Values estimated by a neural network for real and hypothetical materials (not first-principles results):

Sc5Ru19Si12 (P-62m), (10-10) surface / ML-RPBE / RPBE adsorption energy of H: -0.80 eV
crystalline Mo3YN4 on amorphous HfSiO4 with 7 O/nm² between them / ML-r²SCAN (remark: a learned potential made the glass) / unrelaxed work of separation: 2.52 J m⁻²